| Compound | Method | Remark | Formation energy [eV/atom] |
|---|---|---|---|
| amorphous Ge21Sb24Te31S24 | ML-r2SCAN+D3 | a learned potential made the glass | -0.07 |
| Si₅₁Sb₄₉ glass | ML-r2SCAN+D3 | a learned potential made the glass | -0.06 |
| Si₀.₇₂Al₀.₂₈O₁.₀₂₉N₀.₅₅₄ glass | ML-r2SCAN meta-GGA | a learned potential made the glass | -2.22 |
| amorphous Si44Al35Y21 oxide | ML-r2SCAN meta-GGA | a learned potential made the glass | -3.18 |
| Ge₁₉Si₁₁As₁₄Se₅₆ glass | ML-r2SCAN+D3 | a learned potential made the glass | -0.19 |
| amorphous As18Ge10Si9Se63 | ML-r2SCAN+D3 | a learned potential made the glass | -0.17 |
| amorphous As41Sb5Si7S47 | ML-r2SCAN+D3 | a learned potential made the glass | -0.15 |
| amorphous Ti46Si37La17 oxide | ML-r2SCAN meta-GGA | a learned potential made the glass | -3.11 |
| Ga₀.₅₉Y₀.₃₇Ta₀.₀₄O₀.₉₉N₀.₃₆₆ glass | ML-r2SCAN meta-GGA | a learned potential made the glass | -2.31 |
| Si₃₄Sb₆Te₆₀ glass | ML-r2SCAN+D3 | a learned potential made the glass | 0.01 |
| Ga₁₆Si₁₈Se₆₆ glass | ML-r2SCAN+D3 | a learned potential made the glass | -0.44 |
| Si₄₀S₆₀ glass (at.%) | ML-r2SCAN+D3 | a learned potential made the glass | -0.53 |
| amorphous Sb95Mg5 oxynitride with 24% N | ML-r2SCAN meta-GGA | a learned potential made the glass | -1.36 |
| amorphous aluminum scandium silicon oxide (Sc/(Al+Sc+Si) = 0.31, Si/(Al+Sc+Si) = 0.25) | ML-r2SCAN meta-GGA | a learned potential made the glass | -3.24 |
| Sb₂₃Te₆₆Se₁₁ glass | ML-r2SCAN+D3 | a learned potential made the glass | 0.01 |
| amorphous Si78La20Mg2 oxide | ML-r2SCAN meta-GGA | a learned potential made the glass | -3.08 |
| (Al₂O₃)₀.₆₆₇(SiO₂)₀.₂₁₇(MgO)₀.₁₁₇ glass | ML-r2SCAN meta-GGA | a learned potential made the glass | -3.08 |
| amorphous Se70Sc30 oxide | ML-r2SCAN meta-GGA | a learned potential made the glass | -2.03 |
| Al₀.₉Ti₀.₁O₀.₉₇₉N₀.₃₈₁ glass | ML-r2SCAN meta-GGA | a learned potential made the glass | -2.53 |
| amorphous As66Mg34 oxynitride with 32% N | ML-r2SCAN meta-GGA | a learned potential made the glass | -1.67 |
| amorphous Se51Ta44Al5 oxynitride with 10% N | ML-r2SCAN meta-GGA | a learned potential made the glass | -2.16 |
| (Y₂O₃)₀.₃₅₇(Ta₂O₅)₀.₂₃(MgO)₀.₄₁₃ glass | ML-r2SCAN meta-GGA | a learned potential made the glass | -3.26 |
| amorphous Al43Ge37Y20 oxynitride with 25% N | ML-r2SCAN meta-GGA | a learned potential made the glass | -2.40 |
| amorphous Si43Al40Y17 oxide | ML-r2SCAN meta-GGA | a learned potential made the glass | -3.15 |
| Si₀.₆₆La₀.₃₄O₁.₅₆₉N₀.₁₇₄ glass | ML-r2SCAN meta-GGA | a learned potential made the glass | -3.00 |
| amorphous Sb12Ge15S73 | ML-r2SCAN+D3 | a learned potential made the glass | -0.16 |
| amorphous Ge73Sr27 oxynitride with 37% N | ML-r2SCAN meta-GGA | a learned potential made the glass | -1.75 |
| amorphous Si56Sc30Be14 oxynitride with 19% N | ML-r2SCAN meta-GGA | a learned potential made the glass | -2.76 |
| (Al₂O₃)₀.₄₄(Y₂O₃)₀.₃₈(Ta₂O₅)₀.₁₈ glass | ML-r2SCAN meta-GGA | a learned potential made the glass | -3.35 |
| (Y₂O₃)₀.₃₈₉(SiO₂)₀.₃₁₉(SrO)₀.₂₉₂ glass | ML-r2SCAN meta-GGA | a learned potential made the glass | -3.47 |
| amorphous Sb55Al32Y13 oxynitride with 16% N | ML-r2SCAN meta-GGA | a learned potential made the glass | -2.11 |
| Ge₅As₁₇S₇₈ glass | ML-r2SCAN+D3 | a learned potential made the glass | -0.03 |